| Crystal | Symmetry | Functional | Result |
|---|---|---|---|
| LiCoSiO4 | Imma | ML-r2SCAN+U | shear modulus 126 GPa |
| Y3BaC (111) | Pm-3m | ML-DFT-r2SCAN | electron work function 2.98 eV |